Crystal; Symmetry; Case; Method; Remark; Result
Sr3MoO6 (001) surface; P2_1/c; -; ML-r2SCAN+U; -; E_surf 0.93 J/m^2
C49-TiSi2 on diamond(111); -; -; ML-r2SCAN meta-GGA; -; specific interfacial energy 2.83 J/m^2
Cd2Sn2Bi3P (11-1) surface; C2; -; ML-r2SCAN meta-GGA; -; E_surf 0.36 J/m^2
Cu3Sn4O12; Im-3; -; ML-r2SCAN meta-GGA; -; bulk modulus K 204 GPa
titanium nitride (001) deposited on Nb-terminated Nb2AlC(0001) (211 MAX structure); -; -; ML-r2SCAN+rVV10; this method failed a lab check; separation work 2.98 J/m^2
Cu2C5NH4SCl; Pc; -; ML-r2SCAN meta-GGA; -; electronic part of the relative permittivity at the r²SCAN level 4.35
SrMoO4; I4_1/a; point defect V_{O}, at the defect's most favorable μ limit; ML-r2SCAN with HSE06 band edges; further charges may be stable; formation energy (EF = Eg/2) 0.75 eV
Ba2ZnGa5Ge; R3; -; ML-r2SCAN meta-GGA; -; modulus of elasticity in shear 29.4 GPa
Ca3Al3N5 (001) surface; P-1; -; ML-r2SCAN+rVV10; -; valence band maximum below the vacuum level 3.50 eV
amorphous hafnium yttrium silicon oxide (Hf0.84Y0.08Si0.08O1.96); -; -; ML-r2SCAN+rVV10; a learned potential made the glass; elastic modulus 141 GPa
chromium(110) deposited on zinc aluminate (001) (spinel structure); -; -; ML-r2SCAN+rVV10 with HSE06 band edges; -; barrier height ΦBn 2.00 eV
CaYScO4; Pnma; Sc on Ca's site; ML-r2SCAN with HSE06 band edges; further charges may be stable; trap level Et − Ev (+1/0) 4.88 eV
Mg3Nb2AlSbN8; Pmn21; -; ML-r2SCANh; -; predicted band gap 3.22 eV
Ra2Si3O8; C2/m; -; ML-r2SCANh; -; ε∞ 2.82
Cu2ZnSiTe2Se2; C2; Au on Si's site; an ML model of the study of a defect (r2SCAN, against HSE06's band edges); further charges may be stable; defect formation energy at mid-gap under the most favorable growth conditions 1.51 eV
Mg2VS3; P-3m1; -; ML-r2SCAN+rVV10; -; modulus of elasticity in shear 62 GPa